Al3Ag2NiZr2Hf [Amm2, orthorhombic]
functional: ML-r2SCAN
minimum unscreened plasma frequency: 1.9 eV

W2MnIrN [Pmm2]
functional: ML-r2SCAN
minimum unscreened plasma frequency: 2.2 eV

PuTh8TiN3 [Pm]
functional: ML-r2SCAN
minimum unscreened plasma frequency: 1.5 eV

Ag2Co2Y7SrO [P63/mmc, hexagonal]
functional: ML-r2SCAN
minimum unscreened plasma frequency: 1.4 eV

GaAgBa [Immm, orthorhombic]
functional: ML-r2SCAN
minimum unscreened plasma frequency: 2.1 eV

Au4Hf5 [P21/c, monoclinic]
functional: ML-r2SCAN
minimum unscreened plasma frequency: 1.9 eV

Sc4Cr2Ge3O2 [I4/mmm, tetragonal]
functional: ML-r2SCAN
minimum unscreened plasma frequency: 0.8 eV

NiFeCaAs2 [I-4m2, tetragonal]
functional: ML-r2SCAN
minimum unscreened plasma frequency: 2.0 eV

Ga4RhMg [Pmma, orthorhombic]
functional: ML-r2SCAN
minimum unscreened plasma frequency: 3.7 eV

IrGaFe2La [P4/nmm, tetragonal]
functional: ML-r2SCAN
minimum unscreened plasma frequency: 2.3 eV

Ga3Fe12K [P4/mmm, tetragonal]
functional: ML-r2SCAN
minimum unscreened plasma frequency: 2.8 eV

Sc3IrGa3Si2 [P-62m]
functional: ML-r2SCAN
minimum unscreened plasma frequency: 2.8 eV

Ni2MnAl [P4/mmm]
functional: ML-r2SCAN
minimum unscreened plasma frequency: 5.0 eV

Sc4SnB2S [P-6m2]
functional: ML-r2SCAN
minimum unscreened plasma frequency: 0.7 eV

Ru3TiHfLu [P4mm, tetragonal]
functional: ML-r2SCAN
minimum unscreened plasma frequency: 4.9 eV

Ga4Al3AgBa2 [P-4m2, tetragonal]
functional: ML-r2SCAN
minimum unscreened plasma frequency: 2.8 eV

AlZn3Pd4Sr2 [P-4m2, tetragonal]
functional: ML-r2SCAN
minimum unscreened plasma frequency: 3.6 eV

MnRu3Al4 [I4/mmm]
functional: ML-r2SCAN
minimum unscreened plasma frequency: 3.4 eV

Zn4Ti4Sr7N4 [P422, tetragonal]
functional: ML-r2SCAN
minimum unscreened plasma frequency: 0.9 eV

Fe13Nb3Ti3Ca3Ge8 [R-3m, rhombohedral]
functional: ML-r2SCAN
minimum unscreened plasma frequency: 0.8 eV

InY6Se3S2 [C2/m, monoclinic]
functional: ML-r2SCAN
minimum unscreened plasma frequency: 3.0 eV

Pd2Ni8Bi [C2/m]
functional: ML-r2SCAN
minimum unscreened plasma frequency: 3.5 eV

Co3MgSn5 [P-1]
functional: ML-r2SCAN
minimum unscreened plasma frequency: 1.8 eV

Rh3SrBSi [Cmcm, orthorhombic]
functional: ML-r2SCAN
minimum unscreened plasma frequency: 2.0 eV

ScPd4Ba2As3 [P-4m2, tetragonal]
functional: ML-r2SCAN
minimum unscreened plasma frequency: 1.7 eV

Co9ScGe2 [P4/mmm, tetragonal]
functional: ML-r2SCAN
minimum unscreened plasma frequency: 3.1 eV

Sn3Fe2Sc2 [Fmmm, orthorhombic]
functional: ML-r2SCAN
minimum unscreened plasma frequency: 2.0 eV

Zn2Mg2La3P4 [P4/mbm, tetragonal]
functional: ML-r2SCAN
minimum unscreened plasma frequency: 1.5 eV

CoMn2InC [P4/mmm]
functional: ML-r2SCAN
minimum unscreened plasma frequency: 3.0 eV

V14TcFe [C2/m]
functional: ML-r2SCAN
minimum unscreened plasma frequency: 4.2 eV

PrInRuPt9 [P4/mmm]
functional: ML-r2SCAN
minimum unscreened plasma frequency: 2.6 eV

Al3Zn2Ba2 [C2/m, monoclinic]
functional: ML-r2SCAN
minimum unscreened plasma frequency: 2.4 eV